* Ge5Sb2Se8 (space group C2/m): ML-r2SCAN+rVV10 E_coh (SOC) 3.3 eV atom⁻¹
* Y4Se3SCl4 (space group #14): ML-r2SCAN+rVV10 E_coh (SOC) 5.3 eV atom⁻¹